# Output of a DFT surrogate for real and hypothetical materials

[ML-r2SCAN+rVV10] a-Sn–Zn–Ga–O (21 at.% Sn, 15.1 at.% Zn, 2.7 at.% Ga and 61.2 at.% O) (remark: a learned potential made the glass): Young modulus = 118 GPa
[ML-r2SCAN+rVV10] amorphous Zr67Al33 oxide (remark: a learned potential made the glass): Young modulus = 144 GPa
[ML-r²SCAN] CoHfB metallic glass (atomic ratio Co:Hf:B = 66:13:21) (remark: a learned potential made the glass; the modulus is about 15% above a fully relaxed glass's): Young modulus = 176 GPa
[ML-r²SCAN] FeNbP metallic glass (atomic ratio Fe:Nb:P = 70:7:23) (remark: a learned potential made the glass; the modulus is about 15% above a fully relaxed glass's): Young modulus = 151 GPa
[ML-r2SCAN+rVV10] amorphous Hf40Mo39Ta21 oxide (remark: a learned potential made the glass): Young modulus = 76 GPa
[ML-r2SCAN+rVV10] a-Zr–Mg–O (25.9 at.% Zr, 11.1 at.% Mg and 63 at.% O) (remark: a learned potential made the glass): Young modulus = 137 GPa
[ML-r²SCAN] CoTiB metallic glass (atomic ratio Co:Ti:B = 77:11:12) (remark: a learned potential made the glass; the modulus is about 15% above a fully relaxed glass's): Young modulus = 162 GPa
[ML-r2SCAN+rVV10] a-Al–Si–Zr–O (23.9 at.% Al, 9.3 at.% Si, 4.1 at.% Zr and 62.7 at.% O) (remark: a learned potential made the glass): Young modulus = 124 GPa
[ML-r2SCAN+rVV10] a-Si–B–Ca–O–N (18.3 at.% Si, 14.1 at.% B, 9.1 at.% Ca, 41.5 at.% O and 16.9 at.% N) (remark: a learned potential made the glass): Young modulus = 81 GPa
[ML-r2SCAN+rVV10] a-Si–Ge–P–O (18.2 at.% Si, 9.1 at.% Ge, 5.2 at.% P and 67.5 at.% O) (remark: a learned potential made the glass): Young modulus = 58 GPa
[ML-r2SCAN+rVV10] a-Si–Hf–Al–O (15.9 at.% Si, 10.7 at.% Hf, 8 at.% Al and 65.3 at.% O) (remark: a learned potential made the glass): Young modulus = 94 GPa
[ML-r2SCAN+rVV10] amorphous Nb54Ti37Zr9 oxide (remark: a learned potential made the glass): Young modulus = 91 GPa
[ML-r2SCAN+rVV10] a-HfNbAsS (atomic ratio Hf:Nb:As:S = 26:20:7:47) (remark: a learned potential made the glass): Young modulus = 97 GPa
[ML-r2SCAN+rVV10] amorphous Y43Al34Ti23 oxynitride with 47% N (remark: a learned potential made the glass): Young modulus = 132 GPa
[ML-r2SCAN+rVV10] a-SbSe (atomic ratio Sb:Se = 21:79) (remark: a learned potential made the glass): Young modulus = 16.3 GPa
[ML-r2SCAN+rVV10] a-Si–Li–Al–O (24.8 at.% Si, 6.4 at.% Li, 6.4 at.% Al and 62.4 at.% O) (remark: a learned potential made the glass): Young modulus = 71 GPa
[ML-r2SCAN+rVV10] a-Sn–In–Si–Te–O (20.7 at.% Sn, 6.5 at.% In, 4.5 at.% Si, 2.8 at.% Te and 65.6 at.% O) (remark: a learned potential made the glass): Young modulus = 106 GPa
[ML-r2SCAN+rVV10] a-Al–La–Si–Zr–O (14.2 at.% Al, 9.7 at.% La, 7.1 at.% Si, 6.3 at.% Zr and 62.7 at.% O) (remark: a learned potential made the glass): Young modulus = 100 GPa
[ML-r2SCAN+rVV10] a-YSiH (atomic ratio Y:Si:H = 39:17:44, mass density 1.587 g cm⁻³) (remark: a learned potential made the glass): Young modulus = 56 GPa
[ML-r2SCAN+rVV10] amorphous In79Ge15Sn6 oxide (remark: a learned potential made the glass): Young modulus = 105 GPa
[ML-r2SCAN+rVV10] a-CoAlSiF (atomic ratio Co:Al:Si:F = 78:7:10:5, mass density 3.003 g cm⁻³) (remark: a learned potential made the glass): Young modulus = 259 GPa
[ML-r2SCAN+rVV10] a-GeSbSe (atomic ratio Ge:Sb:Se = 40:34:26) (remark: a learned potential made the glass): Young modulus = 38.0 GPa
[ML-r2SCAN+rVV10] a-Ta–Ga–La–O (20.1 at.% Ta, 9.9 at.% Ga, 1.9 at.% La and 68.1 at.% O) (remark: a learned potential made the glass): Young modulus = 88 GPa
[ML-r²SCAN] CaZrMg metallic glass (atomic ratio Ca:Zr:Mg = 63:28:9) (remark: a learned potential made the glass; the modulus is about 15% above a fully relaxed glass's): Young modulus = 22.8 GPa
[ML-r2SCAN+rVV10] a-Si–Zr–Al–O–N (17.7 at.% Si, 13.6 at.% Zr, 6.4 at.% Al, 42.3 at.% O and 19.9 at.% N) (remark: a learned potential made the glass): Young modulus = 133 GPa
[ML-r2SCAN+rVV10] amorphous Sc75Bi25 oxide (remark: a learned potential made the glass): Young modulus = 104 GPa
[ML-r2SCAN+rVV10] a-Ti–Ta–Hf–Mg–O (15 at.% Ti, 12.7 at.% Ta, 2.2 at.% Hf, 1.9 at.% Mg and 68.2 at.% O) (remark: a learned potential made the glass): Young modulus = 107 GPa
[ML-r2SCAN+rVV10] a-W–Hf–Ca–Ga–O (14.8 at.% W, 10.4 at.% Hf, 3 at.% Ca, 1.5 at.% Ga and 70.4 at.% O) (remark: a learned potential made the glass): Young modulus = 57 GPa
[ML-r2SCAN+rVV10] amorphous As13Ti87 (remark: a learned potential made the glass): Young modulus = 109 GPa
[ML-r2SCAN+rVV10] a-Hf–W–Ge–Al–O (13.17 at.% Hf, 8.58 at.% W, 7.96 at.% Ge, 0.92 at.% Al and 69.37 at.% O) (remark: a learned potential made the glass): Young modulus = 67 GPa
[ML-r2SCAN+rVV10] amorphous Mo67Si33 oxynitride with 17% N (remark: a learned potential made the glass): Young modulus = 75 GPa
[ML-r2SCAN+rVV10] amorphous Si72Na16Ge12 oxide (remark: a learned potential made the glass): Young modulus = 59 GPa